Estimates for ideal, clean interfaces

When a RbDyO2(0001)/lanthanum yttrium oxide (001) junction is calculated with ML-predicted r2SCAN+rVV10, the separation work is 0.29 J/m².

When P63/mmc VP(10-10) on I-42d CdGeAs2(101) is calculated with ML-predicted r2SCAN+rVV10 (remark: this method failed a lab check: work of separation), the separation work is 1.03 J/m².

When a fcc cobalt(110)/RbHoSe2(10-14) junction is calculated with ML-predicted r2SCAN+rVV10 (remark: this method failed a lab check: work of separation), the separation work is 1.38 J/m².

When Im-3m Mo(110) on P6/mmm LaCu2(0001) is calculated with ML-predicted r2SCAN+rVV10, the separation work is 3.69 J/m².

When a Na3OCl(100)/ZrCoBi(100) junction is calculated with ML-predicted r2SCAN+rVV10, the separation work is 1.54 J/m².

When Y(0001) on Sr-ended SrMoO3(001) (cubic perovskite structure) is calculated with ML-predicted r2SCAN+rVV10 (remark: this method has passed no lab check, and failed one on pairs that react), the ideal work of separation (W_sep) is 1.68 J/m².

When an InGaAs2(100) [zincblende (110)]/barium magnesium fluoride (010) junction is calculated with ML-predicted r2SCAN+rVV10, the separation work is 0.61 J/m².

We ran ML-predicted r2SCAN+rVV10 on an yttrium diboride (10-11)/indium niobate (11-1) junction (remark: this method failed a lab check: work of separation) and found that its separation work is 2.16 J/m².

When a barium zirconate (110)/MgRh2O4(100) junction is calculated with ML-predicted r2SCAN+rVV10, the separation work is 2.67 J/m².

When a Sb2Te2Se(0001)/nickel titanate (0001) junction is calculated with ML-predicted r2SCAN+rVV10, the separation work is 0.62 J/m².

When Cmce Ga(001) on Fm-3m BaS(100) is calculated with ML-predicted r2SCAN+rVV10 (remark: this method failed a lab check: work of separation), the separation work is 0.63 J/m².

When Pm-3m ScPt(110) on P6/mmm TiB2(10-12) is calculated with ML-predicted r2SCAN+rVV10, the separation work is 3.17 J/m².